Learned estimates of DFT results for materials that may not exist

| formula | space group | theory | remark | result |
|---|---|---|---|---|
| Ba5SnSb2 | Cmcm, No. 63 | ML-HSEsol | - | estimated electronic band gap 0.07 eV |
| glassy 53TeO2-32GeO2-15TiO2 (mol%) | - | ML-r2SCAN+rVV10 | a learned potential made the glass | density 4.91 g/cm³ |